monoclinic Rb2SiTe3 (space group C2/m) was studied in ML-r2SCAN and r2SCAN+rVV10, where its static permittivity equals 7.3.